{"compound": "tetragonal Sr-Sc-Ni compound SrSc4Ni5", "space_group": "P4/mmm", "method": "ML-r2SCAN", "ΔH_f [eV atom⁻¹]": -0.35}
{"compound": "triclinic K3GeBS5", "space_group": "P-1", "system": "one potassium and one germanium atom with their lattice sites swapped, charge: 0", "method": "ML-r2SCAN+rVV10", "site-exchange energy for two neighboring atoms [eV]": 3.08}
{"compound": "monoclinic Zn2CdSiSe2S2", "space_group": "C2", "method": "ML-HSE06 with spin-orbit coupling where it matters, averaged at 300 K, over all directions", "average hole effective mass (HSE06) [m₀]": 0.66}
{"compound": "monolayer TiS3 in contact with NiSi2(110)", "method": "ML-r2SCAN+rVV10 with HSE06 band edges", "remark": "this method failed a lab check", "φ_Bn [eV]": 0.23}